# Machine-learning estimates for real and hypothetical materials

formula	symmetry	theory	remark	result
AlP0.1875As0.8125/Ga0.8125Al0.1875As heterojunction grown on In0.6875Ga0.3125P(001)	-	ML-HSE06 + SOC	this method failed a lab check	electron barrier from the first layer into the second 0.03 eV
SrAl4S7	Pmn21	ML-r2SCAN+rVV10	-	shear modulus 18.5 GPa
Rh4Pr3Ge13	Pm-3n	ML-r2SCAN	-	energy of formation -0.54 eV/atom
V(110)/Re-terminated rhenium diboride-structured ReB2(0001) stack	-	ML-r2SCAN+rVV10	this method failed a lab check	work of separation 5.87 J/m²
CuZn(110) on MgF2(100) (rutile structure)	-	ML-r2SCAN+rVV10	this method failed a lab check	work of separation 0.27 J/m²
MgTaCoO4	Imma	ML-r2SCAN+U and HSE06	-	static permittivity 14.3
AlTc2Mo	P4/mmm	ML-PBEsol	-	shear modulus 116 GPa
Ba11SrSb8	I41/amd	ML-DD-RSH-CAM with spin-orbit coupling	-	predicted band gap 0.87 eV